Note: every value here is a machine-learned estimate of the named method's result; none was calculated or measured. Some random noise has been added.

With exchange and correlation described by surrogate HSE06, the defect-defect binding energy for the W_B substitutional defect as a nearest neighbour of Nb at a site normally held by B in BN (F-43m) (remark: all defects neutral) is about 0.7 eV.
The surrogate HSE06 prediction for the pair dissociation energy (energy needed to split the neutral pair into isolated neutral defects) of a single Cu adatom paired with the Co adatom at nearest-neighbour distance in monolayer WS2 is 1.5 eV.
Using surrogate HSE06, we find that the defect-defect binding energy for the nearest-neighbour pair of a single Cd atom replacing In and a single Sb atom replacing O in In2O3 (Ia-3) (remark: all defects neutral) is 1.1 eV.
Within surrogate HSE06, the defect-pair binding energy for the Pd_Si substitutional defect and interstitial Ti in adjacent positions in the zircon, ZrSiO4 lattice (remark: all defects neutral) comes to 9.0 eV.
As for the 1NN complex of a single Pd atom replacing Ca with the F monovacancy in fluorite CaF2, the neutral-pair binding energy with surrogate HSE06 comes out at about 0.7 eV.
Our surrogate HSE06 estimate of the neutral binding energy (referenced to the two isolated neutral defects, positive if pairing is favoured) for the Sc interstitial next to vanadium at an interstitial site in C is 5.90 eV.
The binding energy (neutral pair relative to its separate neutral parts, positive if bound) for the first-neighbour pair formed by S on the As sublattice and a vacant In site in In0.5Ga0.5As, with In and Ga in alternate (001) planes (the real alloy is mostly random), according to surrogate HSE06, is 1.24 eV.
Surrogate HSE06 | 4H-SiC with the Cu_i defect sitting right next to the Ag_i defect | neutral-state binding energy | 2.0 eV
Here the pairwise binding energy for a single Pd interstitial and substitutional Ru on the Si site on neighbouring sites in 3C-SiC (remark: all defects neutral) is given by surrogate HSE06 as 2.4 eV.
Surrogate HSE06 predicts the binding energy (energy released when two neutral defects form a neutral pair) for a defect pair in α-Al2O3 with C at a site normally held by O next to Cr at a site normally held by Al to be about 3.1 eV.
For Pd substituting for W and a single F atom replacing Se in adjacent positions in the monolayer WSe2 lattice, surrogate HSE06 gives the pairing energy (isolated neutral defects minus neutral pair, positive if bound) as 2.68 eV.
The neutral complex binding energy for cubic BN containing Sb occupying one N site and the Bi_B substitutional defect as nearest neighbours, according to surrogate HSE06, is about -1.7 eV.
What does surrogate HSE06 give for the pair binding energy (energy of the isolated neutral defects minus that of the neutral pair) of one Cr atom in an interstitial position adjacent to a vacant O site in fluorite CeO2? 1.46 eV.
Question: For an empty Ga lattice site next to the B interstitial in In0.5Ga0.5As, with In and Ga in alternate (001) planes (the real alloy is mostly random), what is the binding energy (separated minus paired, all defects neutral) in surrogate HSE06? Answer: 4.0 eV.
Within surrogate HSE06, the binding energy (cost of moving the two defects far apart, all species neutral) for In2O3 containing one Cd atom in place of a host In atom and Pd at an interstitial site as nearest neighbours comes to 2.9 eV.
